{"formula": "TiAgAu2P5", "sg": "Pmmm", "xc": "ML-r2SCAN+rVV10", "B_0 [GPa]": 97}
{"formula": "MgAg4Zn2Ga2", "sg": "C2/m", "xc": "ML-r2SCAN meta-GGA", "B_0 [GPa]": 84}
{"formula": "Cr3Pa2HfSr2O16", "sg": "Ama2, #40", "xc": "ML-r2SCAN+U", "B_0 [GPa]": 125}
{"formula": "Mg2BN2Cl", "sg": "R-3m, #166", "xc": "ML-r2SCAN meta-GGA", "B_0 [GPa]": 76}
{"formula": "AuRh6Sc5", "sg": "Immm, #71", "xc": "ML-r2SCAN meta-GGA", "B_0 [GPa]": 159}
{"formula": "ZnAg2GeTe4", "sg": "I-4, #82", "xc": "ML-r2SCAN meta-GGA", "B_0 [GPa]": 45.6}
{"formula": "Cd3O2F2", "sg": "P2_1/c, #14", "xc": "ML-r2SCAN meta-GGA", "B_0 [GPa]": 109}
{"formula": "La3Si4", "sg": "Immm, #71", "xc": "ML-r2SCAN meta-GGA", "B_0 [GPa]": 77}
{"formula": "Sr2TeO4", "sg": "Pbam, #55", "xc": "ML-r2SCAN+U", "B_0 [GPa]": 84}
{"formula": "ZrTi5O", "sg": "C2/m, #12", "xc": "ML-r2SCAN meta-GGA", "B_0 [GPa]": 130}
{"formula": "Hf4GeSi7", "sg": "P-1", "xc": "ML-r2SCAN meta-GGA", "B_0 [GPa]": 137}
{"formula": "RhCuNiPt", "sg": "F-43m, #216", "xc": "ML-r2SCAN meta-GGA", "B_0 [GPa]": 221}